Estimated by a model fitted to DFT

Fm-3m LaMg3(110) deposited on Fm-3m Ir(111) was studied in estimated r²SCAN+rVV10, where its ideal work of separation (W_sep) equals 3.87 J/m2.
Within estimated r²SCAN+rVV10, Pnnm FeSe2(010) deposited on P42/nmc ZrO2(101) is found to have an ideal work of separation (W_sep) of 0.35 J/m2.
Fm-3m LaTe(100) deposited on P4/nmm ZrS(001) was studied in estimated r²SCAN+rVV10, where its ideal work of separation (W_sep) equals 0.77 J/m2.
Within estimated r²SCAN+rVV10, I41md TaP(001) deposited on Fm-3m ScSe(100) is found to have an ideal work of separation (W_sep) of 2.11 J/m2.
R3c BiFeO3(11-20) deposited on F-43m SiC(110) was studied in estimated r²SCAN+rVV10, where its ideal work of separation (W_sep) equals 3.87 J/m2.
Pm-3m RuAl(111) on R-3c Ga2O3(0001) was studied in estimated r²SCAN+rVV10 (remark: this method failed a lab check: work of separation), where its ideal work of separation (W_sep) equals 2.41 J/m2.
P-3m1 Ge2Sb2Te5(0001) deposited on I222 Ag2BaSnS4(100) was studied in estimated r²SCAN+rVV10, where its ideal work of separation (W_sep) equals 0.3 J/m2.
Within estimated r²SCAN+rVV10, Fm-3m NdSb(100) deposited on P213 CoSi(100) is found to have an ideal work of separation (W_sep) of 2.37 J/m2.
P3121 BeF2(01-11) deposited on P-4m2 InGaP2(100) [zincblende (110)] was studied in estimated r²SCAN+rVV10, where its ideal work of separation (W_sep) equals 0.51 J/m2.
Within estimated r²SCAN+rVV10, Pm-3n V3Sn(111) deposited on I4/mmm Ba2PbO4(112) (remark: this method failed a lab check: work of separation) is found to have an ideal work of separation (W_sep) of 3.38 J/m2.
I4/mmm TiAl3(112) on Pna21 LiB3O5(210) was studied in estimated r²SCAN+rVV10 (remark: this method failed a lab check: work of separation), where its ideal work of separation (W_sep) equals 0.97 J/m2.
Within estimated r²SCAN+rVV10, P4132 Mo3Al2C(100) deposited on P-3m1 Zr5Te6(11-20) is found to have an ideal work of separation (W_sep) of 3.22 J/m2.
Pm-3m CoAl(110) deposited on P6/mmm ZrB2(10-11) was studied in estimated r²SCAN+rVV10, where its ideal work of separation (W_sep) equals 3.82 J/m2.
Fm-3m Al(110) deposited on I-43d Cu15Si4(110) was studied in estimated r²SCAN+rVV10, where its ideal work of separation (W_sep) equals 2.94 J/m2.
Within estimated r²SCAN+rVV10, Al(001) on NaCl(001) (rock salt structure) (remark: this method failed a lab check: a work of adhesion's change between two substrates) is found to have a separation work of 0.27 J/m2.
Within estimated r²SCAN+rVV10, Fm-3m CaO(100) deposited on R-3m MgCN2(01-12) is found to have an ideal work of separation (W_sep) of 0.8 J/m2.
Within estimated r²SCAN+rVV10, Pm-3m TiRu(111) deposited on F-43m AlSb(111)B (remark: this method failed a lab check: work of separation) is found to have an ideal work of separation (W_sep) of 3.83 J/m2.
Within estimated r²SCAN+rVV10, P42/mnm MoO2(100) deposited on Fd-3m MgCu2(111) is found to have an ideal work of separation (W_sep) of 2.08 J/m2.
Within estimated r²SCAN+rVV10, Pm-3m YZn(100) deposited on Fd-3m MgIn2S4(100) (remark: this method failed a lab check: work of separation) is found to have an ideal work of separation (W_sep) of 2.89 J/m2.
P4/mbm V3B2(201) deposited on Pm-3m ScPd3(100) was studied in estimated r²SCAN+rVV10, where its ideal work of separation (W_sep) equals 3.89 J/m2.
Within estimated r²SCAN+rVV10, Fm-3m Au(111) deposited on P63/mmc CuAlO2(11-20) (remark: this method failed a lab check: work of separation) is found to have an ideal work of separation (W_sep) of 1.11 J/m2.
Within estimated r²SCAN+rVV10, the Al-ended 211 MAX-structured Ti2AlC(0001)–In(101) interface (remark: this method has passed no lab check, and failed one on pairs that react) is found to have a separation work of 1.41 J/m2.
P63mc Ru7B3(0001) deposited on Fm-3m Au(111) was studied in estimated r²SCAN+rVV10, where its ideal work of separation (W_sep) equals 3.23 J/m2.
Within estimated r²SCAN+rVV10, Im-3m W(100) on Pm-3m TiRe(100) is found to have an ideal work of separation (W_sep) of 9.75 J/m2.